A machine-learned model estimated all of the following values to approximate the stated functional; they are not calculations or measurements. Some random noise has been added.

Estimated HSE06 predicts the complex binding energy (neutral defects, energy released on pairing) for substitutional Ru complexed with substitutional Cl in diamond-cubic germanium (Fd-3m) to be about 1.61 eV.
System: a cluster of one P substituted next to a vacancy in Ge after capturing boron at an interstitial site; functional: estimated HSE06; interstitial binding energy (relative to the existing neutral cluster and a distant neutral interstitial, positive if bound): about 4.8 eV.
If you need the trap binding energy (last interstitial only, all species neutral, positive if trapped) for the defect in diamond cubic Si (Fd-3m) made by adding the cobalt interstitial to a dopant-vacancy complex of composition Sn4V, estimated HSE06 gives 1.9 eV.
The short answer is that the estimated HSE06 pair binding energy (positive = bound) for neutral defects for a defect pair of Be at the Ge position and Sc at the Ge position ($\mathrm{Be_{Ge}}$–$\mathrm{Sc_{Ge}}$) in zinc-blende Si$_{0.5}$Ge$_{0.5}$ (an ordered alloy) is about 0.7 eV.
Our estimated HSE06 estimate of the association energy (neutral pair from neutral constituents, > 0 is attractive) for As_Si–Au_Ge in zincblende SiGe (F-43m, No. 216, an ordered alloy) is 1.29 eV.
For the E_bind for neutral defects (isolated defects minus complex) of a complex of Se at a substitutional site and Mg at a substitutional site in Ge, estimated HSE06 yields 2.7 eV.
This section concerns a pair made of an Au interstitial defect and a Ta interstitial defect in diamond-cubic germanium (Fd-3m), whose E_b (neutral pair from neutral constituents, > 0 is attractive) in estimated HSE06 is 1.3 eV.
Within estimated HSE06, the binding energy of the added interstitial for interstitial platinum bound to a vacant site bordered by four Si in substitutional positions in diamond-cubic Ge (Fd-3m) (remark: all defects neutral) comes to about 5.3 eV.
Result for a single hafnium interstitial trapped by the vacancy-dopant cluster Te4V in diamond cubic Si (Fd-3m) (remark: all defects neutral), estimated HSE06 level, binding energy of the added interstitial: about 0.6 eV.
For reference, the estimated HSE06 total cluster binding energy for a vacancy with two In and two As on neighbouring lattice sites in diamond cubic Si (Fd-3m, #227) (remark: all defects neutral) is 6.7 eV.
For La on Ge's site next to interstitial W in diamond-cubic Ge (Fd-3m), the E<sub>bind</sub> for neutral pair from neutral constituents (positive = bound) at the estimated HSE06 level of theory is 2.1 eV.
We consider the Sc_Si–W_i pair in zinc-blende SiGe (modeled as an ordered alloy), for which the estimated HSE06 Eb for neutral defects (positive if bound) is 1.9 eV.
For a system consisting of interstitial O next to interstitial O in zinc-blende SiGe (F-43m, an ordered alloy), the estimated HSE06 binding energy (positive if they attract) (between neutral defects) is about 0.9 eV.
Here the total binding energy (energy released on assembling the neutral cluster from isolated neutral defects) for a single ZnN3V defect in diamond-cubic germanium (Fd-3m) is given by estimated HSE06 as about 6.2 eV.
